However they are worded, all statements below give machine-learned estimates of the named method's results, not calculations or measurements. Some random noise has been added.

Our ML-hybrid DFT (HSE06) estimate of the binding energy Eb (> 0 is attractive) for neutral defects for Ba on Ge's site next to interstitial Co in diamond-cubic Ge (Fd-3m) is about 1.9 eV.
The value we adopt for the ML-hybrid DFT (HSE06) association energy (energy released on pairing, with all species neutral) of 1L-MoTe2 with Cd occupying one Te site sitting right next to an added H atom on top of the layer is about 1.50 eV.
The binding energy (positive if they attract) (between neutral defects) that ML-hybrid DFT (HSE06) assigns to the P<sub>O</sub>-Mo<sub>Al</sub> complex in θ-alumina is about 1.86 eV.
ML-DFT (r2SCAN) relaxed film-substrate work of separation for an interface holding H at a dose of 9.7e14 cm^-2 between Co(0001) and WSi2(001) (remark: not checked against measurements): 2.8 J m⁻².
Evaluating the E_b (positive = bound) for neutral defects for interstitial Ag next to interstitial Fe in diamond-cubic Ge (Fd-3m) with ML-hybrid DFT (HSE06) gives 0.81 eV.
Our ML-hybrid DFT (HSE06) estimate of the pair binding energy (positive = bound) for neutral pair from neutral constituents for Cl on Ge's site next to interstitial Li in diamond-cubic Ge (Fd-3m) is 1.1 eV.
ML-DFT (r2SCAN) best-site segregation energy (interface minus semiconductor interior) for B substituting for Si placed at the Tm (hcp)-on-SiGe(110) interface (remark: an idealized interface): -0.4 eV.
